Learned estimates of DFT results (not first-principles results)

[ML-HSE06] CaNiSn2O6 (P4_2/nmc): predicted bandgap energy = 3.13 eV
[ML-HSE06] Cr2VO4 (Imma): predicted bandgap energy = 2.24 eV
[ML-HSE06] Li2AuPS4 (I-42m): predicted bandgap energy = 2.78 eV
[ML-HSE06] Ag5Cd2In5(TeO4)12 (P2): predicted bandgap energy = 1.36 eV
[ML-HSE06] FrCu2PaS4 (C2/m): predicted bandgap energy = 1.84 eV
[ML-HSE06] Hg(HF)2(SbF6)2 (P-1): predicted bandgap energy = 5.50 eV
[ML-HSE06] BaAgGaTe3 (P21/m): predicted bandgap energy = 0.67 eV
[ML-HSE06] MnLa3Ti4O12 (P1): predicted bandgap energy = 1.23 eV